Formula; Symmetry; Functional; Lowest plasmon [eV]
Sc3Ru5 intermetallic; #55; ML-r²SCAN; 11